Q: What does ML-r2SCAN+U give for Rb3Nd3FeF15 in P21, monoclinic?
A: The electron DOS effective mass is 31 m_0.